Surrogate-model predictions

We ran ML-r²SCAN+rVV10 on WC-type molybdenum phosphide (10-10) on a NaCl-type holmium arsenide (100) substrate and found that its work of separation W_sep is 1.35 J/m2.